Estimates, from a fitted model

Columns: ML-estimated elastic constant C12 [gigapascals]; ML-estimated shear modulus [gigapascals]; ML-estimated bulk modulus [GPa]; ML-estimated highest phonon frequency [cm-1]
HfMg: 41.8 36.9 66 232
Y2NiFe4Ge2 (I4/mmm): 79 52 111 285
Cs3N: 7.1 3.83 10.3 281
Y0.69La0.31: 26.2 18.6 35.8 144
Cs4O12Ti5: 51 27.6 55 878
C13Hf11Zr2: 107 188 238 600
ClFNi: 47.0 23.6 40.9 484
cubic B12Ta (Fm-3m, cubic): 150 198 254 1108
B2H2SiY: 45.1 77 101 1664
O5Si3: 32.8 31.6 42.1 1157
Y3Sb5O12: 38.5 34.3 61 729
Co6S21SnTeTi6: 39.5 35.6 64 385
B2O11P2Rh2: 64 66 91 1322
Pr6SnO11: 99 57 139 609
Tb3Fe0.01Co28.99Si4B10: 127 96 204 615
Ca0.2Eu0.8: 12.6 8.3 11.9 112